Values estimated by a neural network for materials that may not exist

With ML-r2SCAN meta-GGA, we obtain for zirconium in gold at 600 K a grain-boundary segregation free energy ΔG_seg of -0.20 eV.
Calculations on iron in aluminum at 500 K with ML-r2SCAN meta-GGA yield a grain-boundary segregation free energy ΔG_seg of -0.36 eV.
Calculations on rhenium in nickel at 850 K with ML-r2SCAN meta-GGA yield a grain-boundary segregation free energy ΔG_seg of -0.16 eV.
With ML-r2SCAN meta-GGA, we obtain for carbon in rhodium at 400 K a grain-boundary segregation free energy ΔG_seg of -0.79 eV.